In place of calculations or measurements, all entries below give a machine-learned model's estimate of what the named method would yield. Some random noise has been added.

Our estimated HSE06 estimate of the defect-pair binding energy for ZnO with Br substituting for O sitting right next to Ag at an interstitial site (remark: all defects neutral) is -0.8 eV.
For a dopant-vacancy complex of composition Be3InV in Si (Fd-3m) (remark: all defects neutral), the total binding energy expected from estimated HSE06 is 5.74 eV.
The estimated r2SCAN result for the interfacial work of separation (both surfaces relaxed, impurity retained by the one that binds it more strongly) of Os(0001) on Ta2C(01-12) (anti-CdI2 structure) with 12.1 atoms of Cl per square nanometre where the two meet (remark: not checked against measurements) is 0.32 J/m².
The table lists the estimated HSE06 association energy (energy released on pairing, with all species neutral) for a complex of one Mo atom in an interstitial position and the vanadium interstitial at nearest-neighbour separation in TiO2 (P42/mnm) as 0.2 eV.
Note that the estimated r2SCAN interface segregation energy for the Pt3Sn/Si(001) interface with the Bi-on-Si substitution (remark: an idealized interface) is about -1.8 eV.
The predicted binding energy (neutral pair relative to its separate neutral parts, positive if bound) for the first-neighbour pair formed by an extra O atom between lattice sites and a substitutional Co atom in C (Fd-3m), using estimated HSE06, is about 1.9 eV.
Here the interfacial work of separation for a film of Re(0001) on tungsten carbide-type MoC(10-10) with F at a dose of 1.2e15 cm^-2 at the interface (remark: this method has passed no lab check, and failed one on pairs that react) is given by estimated r2SCAN+rVV10 as 0.55 J/m2.
Modelling the Ag(001)-on-C40-type TaSi2(0001) interface carrying Cl at 3.0 atoms per nm² (remark: not checked against measurements) with estimated r2SCAN, one finds that the impurity-modified work of separation is 0.4 J/m².
[estimated r2SCAN] The interface segregation energy (referenced to the dopant inside the semiconductor, negative if the best interface site attracts it) for an extra Ta atom between lattice sites at the interface of SiGe(001) with an overlayer of FeB4 (remark: an idealized interface) is about -4.1 eV.
What does estimated HSE06 give for the capture energy (drop in energy on adding one neutral interstitial to the neutral cluster) of a single MgV defect in Ge after capturing a single Pd interstitial? about 2.5 eV.
Based on estimated r2SCAN, the solute segregation energy (energy with the dopant at its preferred interface site less that with it in the semiconductor) for the TaN (rock salt)/Ge(111) heterointerface hosting C at an interstitial site (remark: an idealized interface) is estimated at -1.9 eV.
In this work, the relaxed separation work for the Nb(110)/Ta-ended Ta2B(001) (CuAl2 structure) junction incorporating 12.0 atoms/nm² of Zr (remark: not checked against measurements) at the estimated r2SCAN level is 3.4 J/m2.
If you need the bulk-to-interface transfer energy (dopant energy at the best interface site minus that in the semiconductor) for the Cu interstitial at an interface site in the W5Si3 (W5Si3 type)/Si(111) stack (remark: an idealized interface), estimated r2SCAN gives -1.6 eV.
Method: estimated r2SCAN; property: segregation energy (final minus initial energy as the dopant leaves the semiconductor interior for the best interface site); structure: the Se-on-Si substitution at the interface between IrO2 and Si(111) (remark: an idealized interface); value: -2.9 eV.
Result for a complex of interstitial B and the Hf_i defect at nearest-neighbour separation in α-Al2O3 (remark: all defects neutral), estimated HSE06 level, defect-pair binding energy: 3.3 eV.
Property: sequential binding energy (energy with which the preformed neutral cluster holds one further neutral interstitial); system: a vacant site bordered by four In in substitutional positions in germanium after capturing the Na interstitial; estimated HSE06 value: 0.87 eV.
